Wherever a method is named below, the value is a machine-learned estimate of what it would give, not a calculation or measurement. Some random noise has been added.

ML-r2SCAN puts the segregation energy for P on a host lattice site at the junction of LaSi₂ and Ge(100) (remark: an idealized interface) at -1.85 eV.
The short answer is that the ML-r2SCAN interfacial work of separation (both surfaces relaxed, impurity retained by the one that binds it more strongly) for Cu(111) on Nb-terminated aluminium diboride-structured NbB₂(0001) with Cr at a dose of 4.0e14 cm^-2 where the two meet (remark: not checked against measurements) is 2.99 J/m².
This section concerns one Nb atom in an interstitial position at the interface of Si(111) with an overlayer of Ca (remark: an idealized interface), whose energy of segregation (dopant at the optimal interface site minus dopant in the semiconductor) in ML-r2SCAN is -1.3 eV.
Question: For Be on Ga's site next to S on P's site in zinc-blende GaP (F-43m), what is the binding energy (positive if they attract) (between neutral defects) in ML-HSE06? Answer: 2.7 eV.
System: Ag at an interstitial site at the buried interface of Sn (white tin)-covered Si(111) (remark: an idealized interface); functional: ML-r2SCAN; bulk-to-interface transfer energy (dopant energy at the best interface site minus that in the semiconductor): about -2.8 eV.
For In(101) on Mo-terminated CuAl2-structured Mo₂B(001) with H at a coverage of 0.35 ML where the two meet (remark: this method has passed no lab check, and failed one on pairs that react), the ML-r²SCAN+rVV10 relaxed work of adhesion is 2.3 J/m².
Density functional theory with ML-r2SCAN puts the solute segregation energy (energy with the dopant at its preferred interface site less that with it in the semiconductor) for a single Sc interstitial located at the Ge(111)/VSi₂ (CrSi2 type) boundary (remark: an idealized interface) at -2.0 eV.
Based on ML-HSE06, the binding energy (positive if they attract) (between neutral defects) for the Cu(i)–Zn(i) center in silicon is estimated at about 0.5 eV.
Within ML-HSE06, the association energy (> 0 is attractive) for neutral defects for the Ge(Ga)–Mn(Ga) center in wurtzite gallium mononitride comes to about 0.74 eV.
For a system consisting of Cu(001) deposited over 0.25 ML of O on SiC(112̄0) (4H type) (remark: not checked against measurements), the ML-r2SCAN work of adhesion (energy per area to part the interface into relaxed surfaces, leaving the impurity where the energy is lower) is about 2.6 J/m².
